Task: estimate the ML-HSE06 + SOC result for a Si₀.₃₁₂₅Ge₀.₆₈₇₅/Si₀.₉₆₈₇₅Sn₀.₀₃₁₂₅ heterostructure, coherently strained to (001)-oriented Si₀.₅Ge₀.₅ (remark: this method failed a lab check).
Answer: VBO (Si₀.₃₁₂₅Ge₀.₆₈₇₅ relative to Si₀.₉₆₈₇₅Sn₀.₀₃₁₂₅) 0.4 eV

Q: What does ML-HSE06 + SOC give for an In₀.₇₅Al₀.₂₅P/In₀.₄₃₇₅Ga₀.₅₆₂₅As heterostructure, coherently strained to (001)-oriented AlP (remark: this method failed a lab check)?
A: The VBO (In₀.₇₅Al₀.₂₅P relative to In₀.₄₃₇₅Ga₀.₅₆₂₅As) is -0.7 eV.

Q: What does ML-HSE06 + SOC give for In0.4375Al0.5Ga0.0625Sb/In0.25Al0.75As0.4375Sb0.5625 on In0.1875Al0.8125Sb(001) (remark: this method failed a lab check)?
A: The VBO (In₀.₄₃₇₅Al₀.₅Ga₀.₀₆₂₅Sb relative to In₀.₂₅Al₀.₇₅As₀.₄₃₇₅Sb₀.₅₆₂₅) is 0.2 eV.

Task: estimate the ML-HSE06 + SOC result for an Al₀.₄₃₇₅Ga₀.₅₆₂₅Sb/In₀.₈₁₂₅Al₀.₁₈₇₅P heterostructure, coherently strained to (001)-oriented GaAs (remark: this method failed a lab check).
Answer: VBO (Al₀.₄₃₇₅Ga₀.₅₆₂₅Sb relative to In₀.₈₁₂₅Al₀.₁₈₇₅P) 1.4 eV

Q: What does ML-HSE06 + SOC give for CdS0.1875Te0.8125/Hg0.4375Cd0.5625Te on CdTe(110) (remark: this method failed a lab check)?
A: The VBO (CdS₀.₁₈₇₅Te₀.₈₁₂₅ relative to Hg₀.₄₃₇₅Cd₀.₅₆₂₅Te) is -0.3 eV.

Q: What does ML-HSE06 + SOC give for an In₀.₀₆₂₅Ga₀.₉₃₇₅As/gallium arsenide heterostructure, coherently strained to (001)-oriented GaAs (remark: this method failed a lab check)?
A: The VBO (In₀.₀₆₂₅Ga₀.₉₃₇₅As relative to GaAs) is 0.0 eV.

Q: What does ML-HSE06 + SOC give for In0.75Ga0.25P/Si0.71875Ge0.28125 on Si0.9375Ge0.0625(001) (remark: this method failed a lab check)?
A: The VBO (In₀.₇₅Ga₀.₂₅P relative to Si₀.₇₁₈₇₅Ge₀.₂₈₁₂₅) is -0.1 eV.

Task: estimate the ML-HSE06 + SOC result for a GaP₀.₃₇₅Sb₀.₆₂₅/In₀.₁₈₇₅Al₀.₈₁₂₅As₀.₇₅Sb₀.₂₅ heterostructure, coherently strained to (001)-oriented InP (remark: this method failed a lab check).
Answer: VBO (GaP₀.₃₇₅Sb₀.₆₂₅ relative to In₀.₁₈₇₅Al₀.₈₁₂₅As₀.₇₅Sb₀.₂₅) 0.5 eV

Q: What does ML-HSE06 + SOC give for In0.3125Al0.6875N/In0.25Al0.0625Ga0.6875N on ZnO(10−10) (remark: this method failed a lab check)?
A: The VBO (In₀.₃₁₂₅Al₀.₆₈₇₅N relative to In₀.₂₅Al₀.₀₆₂₅Ga₀.₆₈₇₅N) is -0.3 eV.

Q: What does ML-HSE06 + SOC give for an In₀.₅₆₂₅Ga₀.₄₃₇₅P/aluminum arsenide heterostructure, coherently strained to (110)-oriented GaAs (remark: this method failed a lab check)?
A: The VBO (In₀.₅₆₂₅Ga₀.₄₃₇₅P relative to AlAs) is 0.1 eV.

Q: What does ML-HSE06 + SOC give for an In₀.₄₃₇₅Al₀.₅₆₂₅As₀.₇₅Sb₀.₂₅/In₀.₅Al₀.₂₅Ga₀.₂₅As heterostructure, coherently strained to (001)-oriented InP (remark: this method failed a lab check)?
A: The VBO (In₀.₄₃₇₅Al₀.₅₆₂₅As₀.₇₅Sb₀.₂₅ relative to In₀.₅Al₀.₂₅Ga₀.₂₅As) is 0.2 eV.

Q: What does ML-HSE06 + SOC give for a Si₀.₉₃₇₅Ge₀.₀₆₂₅/Si₀.₉₀₆₂₅Ge₀.₀₉₃₇₅ heterostructure, coherently strained to (001)-oriented Si (remark: this method failed a lab check)?
A: The VBO (Si₀.₉₃₇₅Ge₀.₀₆₂₅ relative to Si₀.₉₀₆₂₅Ge₀.₀₉₃₇₅) is 0.0 eV.

Q: What does ML-HSE06 + SOC give for an In₀.₇₅Al₀.₂₅As₀.₈₇₅Sb₀.₁₂₅/AlAs₀.₆₈₇₅Sb₀.₃₁₂₅ heterostructure, coherently strained to (001)-oriented InP (remark: this method failed a lab check)?
A: The VBO (In₀.₇₅Al₀.₂₅As₀.₈₇₅Sb₀.₁₂₅ relative to AlAs₀.₆₈₇₅Sb₀.₃₁₂₅) is 0.2 eV.

Task: estimate the ML-HSE06 + SOC result for an In₀.₁₈₇₅Ga₀.₈₁₂₅N/aluminum nitride heterostructure, coherently strained to (0001)-oriented GaN (remark: this method failed a lab check).
Answer: VBO (In₀.₁₈₇₅Ga₀.₈₁₂₅N relative to AlN) 0.8 eV

Q: What does ML-HSE06 + SOC give for a gallium arsenide/ZnS₀.₃₇₅Te₀.₆₂₅ heterostructure, coherently strained to (001)-oriented InP (remark: this method failed a lab check)?
A: The VBO (GaAs relative to ZnS₀.₃₇₅Te₀.₆₂₅) is 0.4 eV.

Task: estimate the ML-HSE06 + SOC result for an AlAs₀.₅₆₂₅P₀.₄₃₇₅/GaAs₀.₂₅P₀.₇₅ heterostructure, coherently strained to (110)-oriented GaAs (remark: this method failed a lab check).
Answer: VBO (AlAs₀.₅₆₂₅P₀.₄₃₇₅ relative to GaAs₀.₂₅P₀.₇₅) -0.5 eV

Q: What does ML-HSE06 + SOC give for a Ge₀.₉₃₇₅Sn₀.₀₆₂₅/Si₀.₂₈₁₂₅Ge₀.₇₁₈₇₅ heterostructure, coherently strained to (001)-oriented Si (remark: this method failed a lab check)?
A: The VBO (Ge₀.₉₃₇₅Sn₀.₀₆₂₅ relative to Si₀.₂₈₁₂₅Ge₀.₇₁₈₇₅) is 0.4 eV.

Q: What does ML-HSE06 + SOC give for In0.1875Ga0.8125As/GaAs on Ge(110) (remark: this method failed a lab check)?
A: The VBO (In₀.₁₈₇₅Ga₀.₈₁₂₅As relative to GaAs) is 0.1 eV.

Task: estimate the ML-HSE06 + SOC result for an indium phosphide/In₀.₆₈₇₅Ga₀.₃₁₂₅As₀.₅P₀.₅ heterostructure, coherently strained to (001)-oriented InP (remark: this method failed a lab check).
Answer: VBO (InP relative to In₀.₆₈₇₅Ga₀.₃₁₂₅As₀.₅P₀.₅) -0.3 eV

Task: estimate the ML-HSE06 + SOC result for In0.6875Ga0.3125As0.1875P0.8125/In0.375Al0.625As0.875Sb0.125 on InP(001) (remark: this method failed a lab check).
Answer: VBO (In₀.₆₈₇₅Ga₀.₃₁₂₅As₀.₁₈₇₅P₀.₈₁₂₅ relative to In₀.₃₇₅Al₀.₆₂₅As₀.₈₇₅Sb₀.₁₂₅) -0.1 eV

Q: What does ML-HSE06 + SOC give for a GaAs₀.₆₂₅P₀.₃₇₅/ZnSe₀.₆₈₇₅Te₀.₃₁₂₅ heterostructure, coherently strained to (001)-oriented Ge₀.₉Sn₀.₁ (remark: this method failed a lab check)?
A: The VBO (GaAs₀.₆₂₅P₀.₃₇₅ relative to ZnSe₀.₆₈₇₅Te₀.₃₁₂₅) is 0.4 eV.

Q: What does ML-HSE06 + SOC give for In0.75Al0.25As0.3125P0.125Sb0.5625/Hg0.3125Mg0.6875Te on Zn0.1875Cd0.8125Te(001) (remark: this method failed a lab check)?
A: The VBO (In₀.₇₅Al₀.₂₅As₀.₃₁₂₅P₀.₁₂₅Sb₀.₅₆₂₅ relative to Hg₀.₃₁₂₅Mg₀.₆₈₇₅Te) is 0.7 eV.

Q: What does ML-HSE06 + SOC give for a Zn₀.₈₇₅Cd₀.₁₂₅Se/MgS₀.₆₂₅Se₀.₀₆₂₅Te₀.₃₁₂₅ heterostructure, coherently strained to (001)-oriented GaAs (remark: this method failed a lab check)?
A: The VBO (Zn₀.₈₇₅Cd₀.₁₂₅Se relative to MgS₀.₆₂₅Se₀.₀₆₂₅Te₀.₃₁₂₅) is -0.1 eV.

Task: estimate the ML-HSE06 + SOC result for a Si₀.₁₈₇₅Ge₀.₈₁₂₅/Si₀.₅₆₂₅Ge₀.₄₃₇₅ heterostructure, coherently strained to (001)-oriented Si₀.₅Ge₀.₅ (remark: this method failed a lab check).
Answer: VBO (Si₀.₁₈₇₅Ge₀.₈₁₂₅ relative to Si₀.₅₆₂₅Ge₀.₄₃₇₅) 0.4 eV

Q: What does ML-HSE06 + SOC give for an In₀.₃₇₅Ga₀.₆₂₅As₀.₈₁₂₅Sb₀.₁₈₇₅/MgS₀.₂₅Se₀.₇₅ heterostructure, coherently strained to (110)-oriented InP (remark: this method failed a lab check)?
A: The VBO (In₀.₃₇₅Ga₀.₆₂₅As₀.₈₁₂₅Sb₀.₁₈₇₅ relative to MgS₀.₂₅Se₀.₇₅) is 2.2 eV.

Task: estimate the ML-HSE06 + SOC result for an In₀.₃₇₅Ga₀.₆₂₅As/indium phosphide heterostructure, coherently strained to (110)-oriented GaSb (remark: this method failed a lab check).
Answer: VBO (In₀.₃₇₅Ga₀.₆₂₅As relative to InP) 0.4 eV

Q: What does ML-HSE06 + SOC give for a Cd₀.₀₆₂₅Mg₀.₉₃₇₅S₀.₇₅Te₀.₂₅/In₀.₇₅Ga₀.₂₅P heterostructure, coherently strained to (110)-oriented InP (remark: this method failed a lab check)?
A: The VBO (Cd₀.₀₆₂₅Mg₀.₉₃₇₅S₀.₇₅Te₀.₂₅ relative to In₀.₇₅Ga₀.₂₅P) is -0.8 eV.

Q: What does ML-HSE06 + SOC give for an indium arsenide/InAs₀.₃₇₅P₀.₆₂₅ heterostructure, coherently strained to (110)-oriented InAs (remark: this method failed a lab check)?
A: The VBO (InAs relative to InAs₀.₃₇₅P₀.₆₂₅) is 0.2 eV.

Q: What does ML-HSE06 + SOC give for an In₀.₅₆₂₅Ga₀.₄₃₇₅As/In₀.₆₈₇₅Ga₀.₃₁₂₅As₀.₆₈₇₅P₀.₃₁₂₅ heterostructure, coherently strained to (001)-oriented InP (remark: this method failed a lab check)?
A: The VBO (In₀.₅₆₂₅Ga₀.₄₃₇₅As relative to In₀.₆₈₇₅Ga₀.₃₁₂₅As₀.₆₈₇₅P₀.₃₁₂₅) is 0.1 eV.

Task: estimate the ML-HSE06 + SOC result for CdTe/Cd0.3125Zn0.6875Te on CdSe(110) (remark: this method failed a lab check).
Answer: VBO (CdTe relative to Cd₀.₃₁₂₅Zn₀.₆₈₇₅Te) 0.2 eV

Q: What does ML-HSE06 + SOC give for ZnS0.875Te0.125/MgS on GaAs(001) (remark: this method failed a lab check)?
A: The VBO (ZnS₀.₈₇₅Te₀.₁₂₅ relative to MgS) is 1.7 eV.

Task: estimate the ML-HSE06 + SOC result for an indium arsenide/In₀.₁₈₇₅Al₀.₈₁₂₅As₀.₃₇₅Sb₀.₆₂₅ heterostructure, coherently strained to (110)-oriented GaSb (remark: this method failed a lab check).
Answer: VBO (InAs relative to In₀.₁₈₇₅Al₀.₈₁₂₅As₀.₃₇₅Sb₀.₆₂₅) -0.1 eV